Estimated by a model fitted to DFT

Task: estimate the surrogate r2SCAN result for Zn_i migration in 3C-SiC (net charge 0).
Answer: migration barrier 1.49 eV

Q: What does ML-HSE06 give for Ga-site Li complexed with a F interstitial in beta-Ga2O3 (remark: shallow levels aren't counted)?
A: The (2-/1-) charge transition level above the VBM is 2.19 eV.